# Machine-learning estimates for real and hypothetical materials (not calculations)

With ML-DFT-r2SCAN, we obtain for MoIr16W7O48 in P42/mnm a K$_0$ of 276 GPa.
With ML-DFT (LDA), we obtain for the (21-30) hexagonal Sc$_3$SiN$_2$ surface in P6$_3$/mmc a work function Φ of 2.99 eV.
With ML-r2SCAN with hybrid band edges, we obtain for the a-Sc$_{0.8}$Sn$_{0.2}$O$_{1.6}$/Si$_3$Ge insulator-semiconductor interface (remark: a learned potential made the glass; this method failed a lab check) a CBO (barrier for electrons) of 1.30 eV.
With ML-DFT-r2SCAN, we obtain for triclinic PtAu$_2$ZrO$_5$ in P-1 (at a temperature of 300 K) a κ$_L$ (isotopically pure) of 8.2 W/(m·K).
Calculations on tetragonal BaV$_4$C$_4$ in P-42m with ML-DFT-r2SCAN (remark: without LO-TO splitting) yield an ω$_{max}$(Γ) of 810 1/cm.
With ML-DFT-r2SCAN, we obtain for Be2HfF8 in P4/nnc an E$_f$ of -3.72 eV/atom.
With ML-DFT-r2SCAN, we obtain for orthorhombic Li$_2$FeGeO$_4$ in Pmn2$_1$ an optical dielectric constant calculated with r2SCAN of 3.45.
Calculations on the (01-1) surface of HgIrO3 in P-1 with ML-DFT-r2SCAN yield a γ$_{surf}$ of 0.65 J/m2.